Machine-learning estimates, not calculations

| Crystal | Space group | System | Method | Remark | Location of ε(+1/-1) above the valence band edge [eV] |
|---|---|---|---|---|---|
| monoclinic ZrO2 | P21/c | empty Zr lattice site next to interstitial Co | ML-predicted HSE06 | shallow levels aren't counted | 1.59 |